Compound  Symmetry  Case  Method  Remark  Result
orthorhombic Sr₃InP₃  Cmce  missing Sr atom, under the most favorable growth conditions for the defect  ML-r²SCAN+rVV10 with HSE06 band edges  further charges may be stable  formation energy with Fermi level in mid gap 2.36 eV
orthorhombic Mg₂BeO₃  Cmc2₁  missing Mg atom, under the most favorable growth conditions for the defect  ML-r²SCAN with HSE06 band edges  further charges may be stable  formation energy with Fermi level in mid gap 1.28 eV
tetragonal MgGa₂GeN₄  I4̄2m  antisite Ge on the Ga sublattice, under the most favorable growth conditions for the defect  ML-r²SCAN with HSE06 band edges  further charges may be stable  formation energy with Fermi level in mid gap -0.07 eV
orthorhombic strontium tungsten oxide  Pnma  O interstitial, under the most favorable growth conditions for the defect  ML-r²SCAN with HSE06 band edges  further charges may be stable  formation energy with Fermi level in mid gap 2.21 eV
monoclinic gallium sesquioxide  C2/m  Sn at an interstitial site  an ML model of the study of a defect (r²SCAN, against HSE06's band edges)  further charges may be stable  defect's formation energy in mid-gap, under the growth that favours it 2.24 eV
monoclinic Hg₂CdTe₃  Cc  Cu at an interstitial site  an ML model of the study of a defect (r²SCAN+rVV10, against HSE06's band edges)  further charges may be stable  defect's formation energy in mid-gap, under the growth that favours it 0.50 eV
CaGa2O4  P21/c  interstitial H  an ML model of the study of a defect (r²SCAN, against HSE06's band edges)  further charges may be stable  defect's formation energy in mid-gap, under the growth that favours it 0.10 eV
tetragonal copper cadmium germanium selenide  I4̄2m  H at an interstitial site  an ML model of the study of a defect (r²SCAN, against HSE06's band edges)  further charges may be stable  defect's formation energy in mid-gap, under the growth that favours it 1.53 eV
tetragonal Ta₂FePtSn₂  I4̄2d  Co atom occupying a Sn lattice site, under the most favorable growth conditions for the defect  ML-r²SCAN with HSE06 band edges  further charges may be stable  formation energy with Fermi level in mid gap 3.72 eV
trigonal WSeO  P3̄m1  Sn atom occupying a Se lattice site  an ML model of the study of a defect (r²SCAN+rVV10, against HSE06's band edges)  further charges may be stable  defect's formation energy in mid-gap, under the growth that favours it 2.42 eV
monoclinic Cu₂HgGeSeS₃  Cm  Li atom occupying a Hg lattice site, under the most favorable growth conditions for the defect  ML-r²SCAN with HSE06 band edges  further charges may be stable  formation energy with Fermi level in mid gap 0.21 eV
CsB3Se5  P21/c  As on Se's site, in the growth that favours it most  ML-r²SCAN+rVV10 with HSE06 band edges  further charges may be stable  formation energy with Fermi level in mid gap 0.90 eV